Machine-learning estimates for known or invented materials (not first-principles results).

ML-HSE06 predicts that BaYGaS4 (space group P2_1/m) has a birefringence of 0.093.